Surrogate-model predictions

ML-predicted r2SCAN+rVV10 gives the ditungsten carbide (101)/barium zincate (10-10) interface (remark: this method failed a lab check: work of separation) a separation work of 3.3 J m⁻².
ML-predicted r2SCAN+rVV10 gives Pm-3m LaPd3(110) on Pnma LaYO3(110) (remark: this method failed a lab check: work of separation) a separation work of 1.4 J m⁻².
ML-predicted r2SCAN+rVV10 gives I4/mmm Rb2HgO2(001) on C2/m Gd3BiO3(20-1) a separation work of 1.2 J m⁻².
ML-predicted r2SCAN+rVV10 gives the aluminum niobate (001)/lithium nitride (11-20) interface a separation work of 2 J m⁻².
ML-predicted r2SCAN+rVV10 predicts that Fm-3m ScB12(111) on P63/mmc Er(0001) has a separation work of 5 J m⁻².
ML-predicted r2SCAN+rVV10 predicts that the thorium(100)/hafnium ditelluride (0001) interface has a separation work of 1.6 J m⁻².
ML-predicted r2SCAN+rVV10 gives the TiIr3(100)/barium telluride (100) interface (remark: this method failed a lab check: work of separation) a separation work of 1.7 J m⁻².
ML-predicted r2SCAN+rVV10 gives P-3m1 MgO2H2(0001) on R-3m KErS2(0001) a separation work of 0.3 J m⁻².
ML-predicted r2SCAN+rVV10 gives the silica(101) (P41212)/iron diselenide (001) interface a separation work of 1.3 J m⁻².
ML-predicted r2SCAN+rVV10 gives P42/mnm IrO2(110) on Fd-3m Ti2C(100) a separation work of 7 J m⁻².
ML-predicted r2SCAN+rVV10 predicts that the SrAg5(0001)/gallium fluoride (0001) interface (remark: this method failed a lab check: work of separation) has a separation work of 2.2 J m⁻².
ML-predicted r2SCAN+rVV10 predicts that rhenium(0001) bonded to B-terminated yttrium diboride (0001) (remark: this method has passed no lab check, and failed one on pairs that react) has an ideal work of separation (W_sep) of 6.2 J m⁻².
ML-predicted r2SCAN+rVV10 predicts that the terbium arsenide (100)/indium monotelluride (110) interface has a separation work of 0.6 J m⁻².
ML-predicted r2SCAN+rVV10 predicts that the HoHg(110)/barium molybdate (101) interface (remark: this method failed a lab check: work of separation) has a separation work of 1.4 J m⁻².
ML-predicted r2SCAN+rVV10 gives the ThNi2(10-10)/nickel monoboride (110) interface a separation work of 5.1 J m⁻².
ML-predicted r2SCAN+rVV10 gives the trivanadium silicide (110)/strontium fluoride (110) interface (remark: this method failed a lab check: work of separation) a separation work of 1 J m⁻².